Estimates, from a fitted model

# ML-estimated thermal conductivity λ [W/(m K)]; ML-estimated enthalpy of formation [eV per atom]
ZrFeAs: 5.9 -0.85
HgB4O7: 8.0 -2.32
Y0.05Hf0.95O1.926: 5.1 -3.90
NaLi5Te3: 2.52 -1.16
Ga3Ag3GeSe7: 0.55 -0.48
KLi2AsCrSb: 2.07 -0.54
CuBiH0.1S0.9Cl2: 0.63 -0.68
Cs2SnP2: 1.08 -0.52
RbNa6B2O6F: 1.43 -2.30
TeCuAs: 2.98 -0.07
Na7CuS6Au4: 1.01 -0.79
Ca7GdFe3Co2O16: 2.99 -2.63
Sr3Ca2Zn6Fe4As10: 1.48 -0.69
cubic Sb4Au12S13 (I-43m, No. 217): 0.69 -0.13
Sr0.4Be0.6Te: 2.13 -1.01
Cd6Cr2Se10: 1.24 -0.63
Li9ScMo6O24: 2.33 -2.33
Tl6Co3Sn2: 6.7 0.09
Bi0.8Yb1.2Si2O7: 3.21 -3.04
SnBi4S7: 0.77 -0.36
Te5GeBi2: 0.94 -0.19
TaPPt: 7.0 -0.75
LiY0.98Hf0.02F4: 5.8 -4.07
CaH4SeO6: 1.37 -1.48